# Learned estimates of DFT results for possibly hypothetical materials

crystal, space group, system, functional, result
YBiV2O6, R3, -, ML-HSE06 hybrid DFT, electronic permittivity 5.50
Fr2KSb, Cm, -, ML-r²SCAN+rVV10, shear modulus 5.2 GPa
lithium iron rhodium fluoride (Li2Fe2RhF10), "C2/c, no. 15", "Rh–Li antisite pair, charge: 0", ML-r²SCAN+U, energy to exchange two nearby atoms 1.38 eV
Bi4MgO9, P2/c, -, ML-r2SCAN meta-GGA, electron effective mass 1.20 electron masses